amorphous Ge21Si4S49Ca26
functional: ML-r²SCAN with HSE06's shift
remark: a learned potential made the glass; this method failed a lab check
estimated Tauc gap: 2.51 eV